# ML estimates for possibly hypothetical materials

Q: What does ML-r2SCAN+U give for NO2 (Pbca)?
A: The effective mass of electrons is 4 m0.

Task: estimate the ML-r²SCAN result for Cu2MnSnSe3S (Cm, no. 8).
Answer: effective mass of electrons 0.13 m0

Task: estimate the ML-r2SCAN+rVV10 result for CaCdTe2 (R3m, no. 160).
Answer: effective mass of electrons 0.22 m0

Q: What does ML-r2SCAN+U give for CoHPO4·H2O (R-3, no. 148)?
A: The effective mass of electrons is 41 m0.

Task: estimate the ML-r2SCAN+rVV10 result for Rb2WO2Br4 (C2/m, no. 12).
Answer: effective mass of electrons 2.7 m0

Task: estimate the ML-r2SCAN+rVV10 result for Rb2NaAlSb2 (Ibam, no. 72).
Answer: effective mass of electrons 0.6 m0

Task: estimate the ML-r2SCAN+rVV10 result for Ba3P2 (I-42d, no. 122).
Answer: effective mass of electrons 0.6 m0

Task: estimate the ML-r2SCAN+U result for Ni2Al6O11 (P1, no. 1).
Answer: effective mass of electrons 24 m0

Task: estimate the ML-r2SCAN+rVV10 result for LiBiSe2Br5 (C2/c, no. 15).
Answer: effective mass of electrons 2.5 m0

Task: estimate the ML-r²SCAN result for HoU2PN4O20 (P-1).
Answer: effective mass of electrons 47 m0

Q: What does ML-r2SCAN+U give for CrTiBr5 (C2/m, no. 12)?
A: The effective mass of electrons is 4 m0.

Task: estimate the ML-r2SCAN+rVV10 result for H18C22O5F8 (I-4, no. 82).
Answer: effective mass of electrons 9 m0

Q: What does ML-r2SCAN+rVV10 give for Sr2GeSeS3 (P3, no. 143)?
A: The effective mass of electrons is 0.7 m0.

Q: What does ML-r2SCAN+rVV10 give for CdSbS6 (Cc, no. 9)?
A: The effective mass of electrons is 1.7 m0.

Q: What does ML-r²SCAN give for Cd8Te3Se3O2 (Pmn21)?
A: The effective mass of electrons is 0.10 m0.

Task: estimate the ML-r2SCAN+U result for FeCrMoO6 (P42nm, no. 102).
Answer: effective mass of electrons 3 m0